ML-r2SCAN with HSE06 band edges predicts that a Ga interstitial (Gaᵢ) in ordered Ga₀.₇₅In₀.₂₅N (space group Pm) (remark: further charges may be stable) has a transition level above valence band (+1/0) of 2.26 eV.